Properties predicted by machine learning for materials that may not exist (not simulated directly).

Q: What does ML-DFT (r2SCAN) give for cubic Ga₃Pd₄Sb₅ [P4̄3m]?
A: The incompressibility is 94 GPa.